Approximate values from a learned model for possibly hypothetical materials (not simulated directly)

Sr5Te2Se2O (P1) | ML-r2SCAN+rVV10 and r2SCAN | maximum thickness-shear electromechanical coupling coefficient k² 2.6 %
monoclinic Ag1 In1 Se1 Te1 (#9) | ML-r2SCAN+rVV10 and r2SCAN | maximum thickness-shear electromechanical coupling coefficient k² 1.7 %